compound	symmetry	case	method	remark	result
Pnma SrH2(001) on P63/mmc WSe2(0001)	-	-	ML-r2SCAN+rVV10 with HSE06 band edges	-	valence offset (film less substrate) -0.04 eV
CaMoTeO6	P-42_1m	Mo-on-Te antisite (Mo_Te)	ML-HSE	further charges may be stable	transition level above valence band (0/-1) 3.57 eV
interface of In0.4375Al0.125Ga0.4375P with Al0.625Ga0.375As0.5625Sb0.4375 on a (001) InP substrate	-	-	ML-HSE06 with spin–orbit coupling	this method failed a lab check	hole barrier from the first layer into the second -0.39 eV
Si13Cl42	Pm	-	ML-HSE	-	formation energy -1.28 eV per atom
crystalline Al3Zr on amorphous Al2O3	-	-	ML-r²SCAN	a learned potential made the glass	unrelaxed work of separation 1.71 J/m²
LuSc3(BO3)4	P-1	-	ML-r²SCAN	-	static dielectric constant 12.7
Ni5Ge6Ru9	P2_1/m	-	ML-r²SCAN	-	formation energy -0.12 eV per atom
amorphous La90Si10 oxide	-	-	an ML model of a learned potential	-	density 5.74 g/cm³
RbZnPuSe3	Fm-3m	-	ML-r2SCAN, averaged at 300 K, over all directions	-	mean hole mass 1.87 mₑ
interface of SrHf0.75Ti0.25O3 with AgNbO3 on a (001) PbZrO3 substrate	-	-	an ML model of a dielectric-dependent hybrid with spin–orbit coupling	this method failed a lab check	electron barrier from the first layer into the second -1.53 eV
Gd4Sn3GeRu4	Pnma	-	ML-r²SCAN	-	shear modulus 48.5 GPa
LaZr2O4	C2/c	-	ML-r2SCAN and PBEsol+U	-	static dielectric constant 23.7
Au3Pd on top of HfSiO4	-	-	ML-r²SCAN	a learned potential made the glass; this method failed a lab check	effective work function 5.21 eV
amorphous Hf59Ti17C13La11 oxide	-	-	ML-r2SCAN+rVV10	a learned potential made the glass	Young's modulus 121 GPa
film of Zr3Ga2 on ZnSe (001)	-	-	ML-r2SCAN with HSE06 band edges	this method failed a lab check	electron barrier 0.95 eV
Rb9Br6ClF2	C2	-	ML-r2SCAN+rVV10	-	electron effective mass 0.43 electron masses
TaN (10-11) (P-62m)/AgGaS2 (110) (I-42d), lattice match 2	-	-	ML-r2SCAN+rVV10	this method failed a lab check	work of separation 1.63 J/m²
CdInPS	R3m	H interstitial (H_i)	ML-HSE	further charges may be stable	transition level above valence band (+1/0) 1.57 eV
AgV3O8	C2/m	-	ML-r2SCAN+U	-	hole mass 4.1 m_e
Rb2PdI3Cl	Amm2	-	ML-r2SCAN+rVV10	-	electron effective mass 0.68 electron masses
LaSc7SbAs7Se24	P-1	interstitial H, in the growth that favours it most	ML-r2SCAN+rVV10 with HSE06 band edges	further charges may be stable	formation energy with Fermi level in mid gap 1.22 eV
interface of AlAs with GaAs0.6875Sb0.3125 on a (001) Si0.75Ge0.25 substrate	-	-	ML-HSE06 with spin–orbit coupling	this method failed a lab check	hole barrier from the first layer into the second -1.08 eV
TmFe3Co6Ni2Ge16C8	Pmn2_1	-	ML-r²SCAN	-	mean linear thermal expansion at 300 K 8.2 ppm/K
Rb4BeBiAs	P2_1/m	-	ML-HSE	-	predicted band gap 1.12 eV
amorphous aluminum lanthanum oxynitride (La/(Al+La) = 0.1, N/(N+O) = 0.77)	-	-	ML-r2SCAN+rVV10	a learned potential made the glass	formation energy -1.80 eV/atom
film of Ca2SiO4 (100) (Pnma) on BaTiO3 (100) (P4mm)	-	-	ML-r2SCAN+rVV10 with HSE06 band edges	-	valence offset (film less substrate) -0.40 eV
ScAlIn	Cmcm	-	ML-r²SCAN	-	predicted band gap 0.00 eV
Sr2Ca6Pd	Cmmm	-	ML-r²SCAN	-	plasma frequency 2.81 eV
K2Hf2S5	C2/m	-	ML-r2SCAN and r2SCAN+rVV10	-	electronic permittivity 5.09
Sr-terminated orthorhombic perovskite-structured SrHfO3 (101)/CuAu (101) interface	-	-	ML-r2SCAN+rVV10 with HSE06 band edges	-	electron barrier 2.98 eV
Y2MnCrO6	P21/c	-	ML-r2SCAN+U and HSE06	-	electronic permittivity 4.85
a-Si0.18Sb0.24Se0.58	-	-	ML-r2SCAN with HSE06's shift	a learned potential made the glass; this method failed a lab check	predicted Tauc gap 1.54 eV